# Machine-learning estimates for real and hypothetical materials (not simulated directly)

According to ML-HSE06 with spin–orbit coupling, the InGaAs (75% In)/InGaAs (25% In) interface, strained to GaAs (001) (remark: this method failed a lab check) has a VBO (In0.75Ga0.25As relative to In0.25Ga0.75As) of 0.16 eV.

At the ML-HSE06 with spin–orbit coupling level, the aluminum antimonide/In0.625Al0.1875Ga0.1875As0.5Sb0.5 interface, strained to InAs (001) (remark: this method failed a lab check) shows a VBO (AlSb relative to In0.625Al0.1875Ga0.1875As0.5Sb0.5) of -0.09 eV.

According to ML-HSE06 with spin–orbit coupling, the GaAsSb (56.25% Sb)/InAlAs (62.5% In) interface, strained to InP (001) (remark: this method failed a lab check) has a VBO (GaAs0.4375Sb0.5625 relative to In0.625Al0.375As) of 0.62 eV.

According to ML-HSE06 with spin–orbit coupling, the InAlP (50% In)/InAlAs (25% In) interface, strained to InP (001) (remark: this method failed a lab check) has a VBO (In0.5Al0.5P relative to In0.25Al0.75As) of -0.23 eV.

At the ML-HSE06 with spin–orbit coupling level, AlAs0.6875P0.3125/ZnSe0.6875Te0.3125 on AlAs0.5P0.5(001) (remark: this method failed a lab check) shows a VBO (AlAs0.6875P0.3125 relative to ZnSe0.6875Te0.3125) of -0.34 eV.

According to ML-HSE06 with spin–orbit coupling, the In0.625Ga0.375As0.875Sb0.125/AlAsP (56.25% P) interface, strained to GaAs (001) (remark: this method failed a lab check) has a VBO (In0.625Ga0.375As0.875Sb0.125 relative to AlAs0.4375P0.5625) of 1.17 eV.

At the ML-HSE06 with spin–orbit coupling level, the GaAsSb (12.5% Sb)/GaAsP (43.75% P) interface, strained to In0.1875Al0.8125As (001) (remark: this method failed a lab check) shows a VBO (GaAs0.875Sb0.125 relative to GaAs0.5625P0.4375) of 0.20 eV.

At the ML-HSE06 with spin–orbit coupling level, the AlAs0.5625P0.25Sb0.1875/In0.25Ga0.75As0.25Sb0.75 interface, strained to InP (001) (remark: this method failed a lab check) shows a VBO (AlAs0.5625P0.25Sb0.1875 relative to In0.25Ga0.75As0.25Sb0.75) of -0.99 eV.

According to ML-HSE06 with spin–orbit coupling, the HgMgS (62.5% Hg)/In0.25Al0.75P0.4375Sb0.5625 interface, strained to InP0.6875Sb0.3125 (001) (remark: this method failed a lab check) has a VBO (Hg0.625Mg0.375S relative to In0.25Al0.75P0.4375Sb0.5625) of -0.99 eV.

According to ML-HSE06 with spin–orbit coupling, the In0.375Ga0.625As0.8125Sb0.1875/In0.25Al0.75As0.75Sb0.25 interface, strained to InP (001) (remark: this method failed a lab check) has a VBO (In0.375Ga0.625As0.8125Sb0.1875 relative to In0.25Al0.75As0.75Sb0.25) of 0.30 eV.

At the ML-HSE06 with spin–orbit coupling level, the germanium/AlPSb (56.25% Sb) interface, strained to Si0.96875Ge0.03125 (001) (remark: this method failed a lab check) shows a VBO (Ge relative to AlP0.4375Sb0.5625) of 0.52 eV.

According to ML-HSE06 with spin–orbit coupling, the Zn0.6875Mg0.3125S0.625Te0.375/Zn0.4375Cd0.5Mg0.0625Se interface, strained to InP (001) (remark: this method failed a lab check) has a VBO (Zn0.6875Mg0.3125S0.625Te0.375 relative to Zn0.4375Cd0.5Mg0.0625Se) of 0.36 eV.